Learned estimates of DFT results for materials that may not exist (not simulated directly).

According to ML-r2SCAN, a neutral Sc vacancy in ScMnAl (Imma) (Sc-rich) has a ΔE$_f$ of 3.0 eV. According to ML-RPBE, the (11$\bar{2}$0) facet of NiIrBi$_2$ (P$\bar{3}$m1) has a DFT (RPBE) adsorption energy for H* of -0.4 eV.